Task: estimate the ML model of a dielectric-dependent hybrid with spin–orbit coupling result for K0.5Na0.5Ta0.5Nb0.5O3/KNbO3 on AgNbO3(001) (remark: this method failed a lab check).
Answer: electron barrier from the first layer into the second -0.47 eV

Q: What does an ML model of a dielectric-dependent hybrid with spin–orbit coupling give for the junction between AgNbO3 and SrSnxTi1−xO3 (x = 0.75), coherently strained to (001)-oriented CaHfO3 (remark: this method failed a lab check)?
A: The electron barrier from the first layer into the second is 1.79 eV.

Q: What does an ML model of a dielectric-dependent hybrid with spin–orbit coupling give for the junction between K0.5Na0.5Nb0.5Sb0.5O3 and CaSnO3, coherently strained to (001)-oriented NaTa0.75Nb0.25O3 (remark: this method failed a lab check)?
A: The electron barrier from the first layer into the second is 0.00 eV.

Q: What does an ML model of a dielectric-dependent hybrid with spin–orbit coupling give for the junction between Ca0.5Pb0.5Zr0.5Sn0.5O3 and KTaxNb1−xO3 (x = 0.5), coherently strained to (001)-oriented SrHfO3 (remark: this method failed a lab check)?
A: The electron barrier from the first layer into the second is -1.96 eV.

Task: estimate the ML model of a dielectric-dependent hybrid with spin–orbit coupling result for the junction between BiAlxSc1−xO3 (x = 0.5) and BaxPb1−xTiO3 (x = 0.5), coherently strained to (001)-oriented SrTiO3 (remark: this method failed a lab check).
Answer: electron barrier from the first layer into the second -0.66 eV

Task: estimate the ML model of a dielectric-dependent hybrid with spin–orbit coupling result for the junction between LaxBi1−xScO3 (x = 0.5) and LaGaxIn1−xO3 (x = 0.75), coherently strained to (001)-oriented LSAT (remark: this method failed a lab check).
Answer: electron barrier from the first layer into the second 0.82 eV

Q: What does an ML model of a dielectric-dependent hybrid with spin–orbit coupling give for the junction between β-Al0.75In0.5Ga0.75O3 and β-AlGaO3, coherently strained to (001)-oriented β-Al0.25Ga1.75O3 (remark: this method failed a lab check)?
A: The electron barrier from the first layer into the second is 0.89 eV.

Q: What does an ML model of a dielectric-dependent hybrid with spin–orbit coupling give for the junction between β-Ga2O3 and β-(AlxGa1−x)2O3 (x = 0.75), coherently strained to (010)-oriented β-Ga2O3 (remark: this method failed a lab check)?
A: The electron barrier from the first layer into the second is 1.46 eV.

Q: What does an ML model of a dielectric-dependent hybrid with spin–orbit coupling give for LaScO3/PbZrO3 on BaZrO3(001) (remark: this method failed a lab check)?
A: The electron barrier from the first layer into the second is -1.74 eV.

Q: What does an ML model of a dielectric-dependent hybrid with spin–orbit coupling give for the junction between β-(AlxGa1−x)2O3 (x = 0.125) and β-AlxIn1−xGaO3 (x = 0.5), coherently strained to (010)-oriented β-Ga2O3 (remark: this method failed a lab check)?
A: The electron barrier from the first layer into the second is -0.36 eV.

Task: estimate the ML model of a dielectric-dependent hybrid with spin–orbit coupling result for the junction between LaGaO3 and BaxPb1−xSnO3 (x = 0.5), coherently strained to (001)-oriented PrScO3 (remark: this method failed a lab check).
Answer: electron barrier from the first layer into the second -2.20 eV

Q: What does an ML model of a dielectric-dependent hybrid with spin–orbit coupling give for the junction between β-(AlxGa1−x)2O3 (x = 0.125) and β-Ga2O3, coherently strained to (−201)-oriented β-Al1.5Ga0.5O3 (remark: this method failed a lab check)?
A: The electron barrier from the first layer into the second is -0.20 eV.

Task: estimate the ML model of a dielectric-dependent hybrid with spin–orbit coupling result for the junction between SrxPb1−xTiO3 (x = 0.5) and SrZrxTi1−xO3 (x = 0.5), coherently strained to (001)-oriented PrScO3 (remark: this method failed a lab check).
Answer: electron barrier from the first layer into the second 0.77 eV

Q: What does an ML model of a dielectric-dependent hybrid with spin–orbit coupling give for the junction between KNbO3 and BaZrxGe1−xO3 (x = 0.5), coherently strained to (001)-oriented BaZrO3 (remark: this method failed a lab check)?
A: The electron barrier from the first layer into the second is 2.61 eV.

Q: What does an ML model of a dielectric-dependent hybrid with spin–orbit coupling give for the junction between β-Al0.75In0.5Ga0.75O3 and β-AlInxGa1−xO3 (x = 0.5), coherently strained to (010)-oriented β-Al0.25In0.5Ga1.25O3 (remark: this method failed a lab check)?
A: The electron barrier from the first layer into the second is 0.07 eV.

Task: estimate the ML model of a dielectric-dependent hybrid with spin–orbit coupling result for the junction between β-(AlxGa1−x)2O3 (x = 0.125) and β-Al0.25In0.5Ga1.25O3, coherently strained to (010)-oriented β-Al0.5Ga1.5O3 (remark: this method failed a lab check).
Answer: electron barrier from the first layer into the second -0.62 eV